ML-r2SCAN+rVV10 with HSE06 band edges gives I4/mmm Sr2ZnN2(001) on P21/c XeF4(100) a VBO (Sr2ZnN2 relative to XeF4) of 2.5 eV.

ML-r2SCAN with hybrid band edges gives GaN with an a-Pr0.5Si0.5O0.39N0.91 overlayer (remark: a learned potential made the glass; this method failed a lab check; 4f levels left out) a conduction-edge offset (Pr0.5Si0.5O0.39N0.91 minus GaN) of 1.2 eV.

ML-r2SCAN and r2SCAN+rVV10 gives CoPS4 (P2_1/c) a static dielectric constant ε0 of 7.

ML-r2SCAN with hybrid band edges gives amorphous Zr0.6Si0.4O2 on 3C-SiC (remark: a learned potential made the glass; this method failed a lab check) a conduction-edge offset (Zr0.6Si0.4O2 minus 3C-SiC) of 2.4 eV.